Approximate values from a learned model for known or invented materials (not first-principles results).

| Crystal | Space group | Case | Theory | Remark | Result |
|---|---|---|---|---|---|
| triclinic C<sub>14</sub>H<sub>26</sub>N<sub>4</sub>O<sub>8</sub>S | P1, no. 1 | - | ML-r2SCAN+rVV10 | - | electron effective mass m* 10 m0 |
| Na2Au | Fm-3m | - | ML-r²SCAN | - | resistivity ρ at 300 K 34 μΩ cm |
| monoclinic NiNa<sub>3</sub>C<sub>4</sub> | Pm, no. 6 | (20-1)-oriented surface | ML-r2SCAN+rVV10 | - | WF 2.4 eV |
| Bi2Mg8O11 | P2 | (30-1) surface, from the bulk band edges | ML-r2SCAN+U | - | IP 4.2 eV |
| interface of AgNb<sub>0.25</sub>Ta<sub>0.75</sub>O<sub>3</sub> with potassium tantalate (substrate: CaHf<sub>0.5</sub>Ge<sub>0.5</sub>O<sub>3</sub>(001)) | - | - | an ML model of a dielectric-dependent hybrid with spin–orbit coupling | this method failed a lab check | CBM of KTaO<sub>3</sub> relative to AgTa<sub>0.75</sub>Nb<sub>0.25</sub>O<sub>3</sub> 0.2 eV |
| tetragonal BiGeIrO<sub>6</sub> | P4<sub>2</sub>nm, no. 102 | - | ML-r2SCAN+U | without LO-TO splitting | highest-frequency Γ mode without LO–TO splitting 735 cm⁻¹ |
| amorphous Ge22S8Se70 | - | - | ML-r2SCAN+D3 | a learned potential made the glass | predicted bandgap without tail states 1.8 eV |
| cubic Mg<sub>2</sub>LaY | Fm-3m, no. 225 | - | ML-r²SCAN | - | heat of formation -0.1 eV atom⁻¹ |
| triclinic SnIn<sub>2</sub>CeBa<sub>2</sub>Rb<sub>2</sub>Se<sub>9</sub> | P-1, no. 2 | - | ML-r2SCAN+rVV10 | - | m<sub>h</sub> 4 m0 |
| tetragonal AgNa<sub>2</sub>P<sub>3</sub>H<sub>6</sub>S<sub>12</sub> | I4mm, no. 107 | - | ML-r2SCAN+rVV10 | - | predicted electronic band gap 2.6 eV |
| LaAg2Sn | Fm-3m | - | ML-r²SCAN | - | predicted electronic band gap 0.0 eV |
| monoclinic Al<sub>8</sub>CoNi<sub>2</sub> | C2/m, no. 12 | - | ML-r²SCAN | - | predicted electronic band gap 0.0 eV |
| orthorhombic Ag<sub>8</sub>Ga<sub>3</sub>Zn<sub>4</sub>Sc<sub>3</sub>Y | Pnma, no. 62 | - | ML-r²SCAN | - | predicted electronic band gap 0.0 eV |
| Au2C4Br3Cl | P1 | - | ML-r²SCAN | without LO-TO splitting | highest-frequency Γ mode without LO–TO splitting 1524 cm⁻¹ |
| Fm-3m Co(100) on P-1 HfZrO4(101) [baddeleyite (-101)] | - | - | ML-r2SCAN+rVV10 with HSE06 band edges | this method failed a lab check | n-type Schottky barrier 1.7 eV |
| gallium (010)/calcium carbonate (10−14) | - | - | ML-r2SCAN+rVV10 | this method failed a lab check | interfacial work of separation 0.4 J/m^2 |